However they are worded, all statements below give machine-learned estimates of the named method's results, not calculations or measurements. Some random noise has been added.

For the segregation energy per dopant atom for the Co interstitial at the buried interface of ErSi (CrB type)-covered Ge(001) (remark: an idealized interface), the ML-estimated r2SCAN value is -2.05 eV.
We consider an interstitial Na atom at the interface between W and SiGe(110) (remark: an idealized interface), for which the ML-estimated r2SCAN interfacial dopant segregation energy is -1.3 eV.
ML-estimated r2SCAN interfacial segregation energy (energy at the preferred interface site, taking the semiconductor interior as zero) for the Hf interstitial at the Si(001) face beneath a layer of Ni2B (remark: an idealized interface): -2.2 eV.
According to ML-estimated r2SCAN, the segregation energy per atom (most stable interface position minus a position inside the semiconductor) for P occupying one Si site placed at the PtSn2 (relaxed from COD 1539835)-on-Si(001) interface (remark: an idealized interface) equals -1.09 eV.
With the ML-estimated r2SCAN functional, the segregation energy per dopant atom for one Zn atom in an interstitial position sitting between the Au (fcc) film and the SiGe(001) surface (remark: an idealized interface) works out to -2.7 eV.
Checked the ML-estimated r2SCAN dopant segregation energy for the B-on-Ge substitution in the interfacial region of Yb3Ge5/Ge(001) (remark: an idealized interface) and got about -0.11 eV.
[ML-estimated r2SCAN] The interface segregation energy for the Lu (hcp)/Si(111) interface with the As-on-Si substitution (remark: an idealized interface) is about -1.4 eV.
The short answer is that the ML-estimated r2SCAN interfacial dopant segregation energy for interstitial Cr at the interface of amorphous Dy2O3 on SiGe(001) (remark: an idealized interface; a learned potential made the glass) is -2.5 eV.
The ML-estimated r2SCAN result for the interface segregation energy (lowest-energy interface site minus semiconductor bulk site) of the As_Si substitutional defect in the interfacial region of Ti2Pd3/Si(001) (remark: an idealized interface) is -0.6 eV.
ML-estimated r2SCAN | an interface between Y3Au2 and Si(001) containing substitutional P on the Si site (remark: an idealized interface) | dopant segregation energy (best interface site relative to the semiconductor interior, negative if the interface is preferred) | -1.37 eV
The minimum segregation energy (interface minus semiconductor interior, at the most favourable site) that ML-estimated r2SCAN assigns to an extra Li atom between lattice sites at the boundary between Si(110) and a film of V (bcc) (remark: an idealized interface) is about -0.6 eV.
The dopant segregation energy that ML-estimated r2SCAN assigns to the amorphous Ho2Si2O7/Si(001) interface with a single Te atom replacing Si (remark: an idealized interface; a learned potential made the glass) is about -1.55 eV.
The predicted dopant segregation energy (best interface site relative to the semiconductor interior, negative if the interface is preferred) for a single F interstitial in the interfacial region of LaRh3 (relaxed from COD 1539391)/Ge(001) (remark: an idealized interface), using ML-estimated r2SCAN, is -2.44 eV.
ML-estimated r2SCAN puts the segregation energy (best interface site versus semiconductor bulk, negative values favour pile-up) for an interface between NiGe (MnP type) and SiGe(110) containing an extra Fe atom between lattice sites (remark: an idealized interface) at about -2.4 eV.
If ML-estimated r2SCAN is used for the Bi_Si substitutional defect at the Si(001) face beneath a layer of amorphous Hf2La2O7 (remark: an idealized interface; a learned potential made the glass), the resulting segregation energy (best interface site versus semiconductor bulk, negative values favour pile-up) is -0.29 eV.
